Predictions of a model fitted to DFT (not first-principles results)

When F on O's site in In6WO12 [R-3] is calculated with ML-r²SCAN with HSE06 band edges (remark: further charges may be stable), the (1+/0) CTL above the VBM is 3.60 eV.

We ran ML-r²SCAN+rVV10 with HSE06 band edges on an O vacancy in monoclinic C9H7NO4Ca [C2/c] (remark: further charges may be stable) and found that its (1+/0) CTL above the VBM is 1.91 eV.

We ran ML-DFT-r2SCAN on the tetragonal Ba3TeO6 (101) surface [I41/a] and found that its valence band maximum below the vacuum level is 3.85 eV.

When monoclinic RbGdS2 [Pc] (at 300 K) is calculated with ML-r²SCAN+rVV10, the isotope-pure lattice thermal conductivity (LTC) is 2.95 W/mK.

When a Si vacancy in triclinic BaY2Si3O10 [P-1] is calculated with ML-r²SCAN with HSE06 band edges (remark: further charges may be stable), the (1+/0) CTL above the VBM is 1.72 eV.

We ran ML-r²SCAN+rVV10 on amorphous Ba88Ag12 oxide (remark: a learned potential made the glass) and found that its formation energy per atom is -2.49 eV/atom.

When Mg in hcp Co at 700 K is calculated with ML-DFT-r2SCAN, the ΔG_seg (bulk → GB) is -0.46 eV.

When orthorhombic Rb2CuAuO4 [Amm2] is calculated with ML-DFT-r2SCAN, the shear elastic modulus is 12.7 GPa.

We ran ML-r²SCAN+U on trigonal HgZnNiH6 [P-31c] and found that its effective mass of electrons is 0.40 m_0.

We ran ML-DFT-r2SCAN on trigonal Ca4Hf2Sc3InPd5 [P3m1] and found that its intraband plasma frequency is 2.32 eV.

When tetragonal U2TaCo9 [P4/mmm] is calculated with ML-DFT-r2SCAN, the bulk modulus is 196 GPa.

We ran ML-DFT-r2SCAN on amorphous P56In24Al20 oxide (remark: a learned potential made the glass) and found that its ε(0) is 6.66.

We ran ML-DFT-r2SCAN on VRh8O2 [C2/m] and found that its estimated energy gap is 0.00 eV.

When amorphous titanium lanthanum silicon oxide (Ti0.42La0.31Si0.27O1.845) is calculated with ML-r²SCAN+rVV10 (remark: a learned potential made the glass), the mass density ρ_m is 4.41 g/cm³.

When orthorhombic Rb2Zn3Se4 [Ibam] is calculated with ML-DFT-r2SCAN, the effective mass of electrons is 0.223 m_0.

When amorphous Ca66Co12P22 is calculated with ML-DFT-r2SCAN (remark: a learned potential made the glass; the modulus is about 15% above a fully relaxed glass's), the elastic modulus (E) is 32.3 GPa.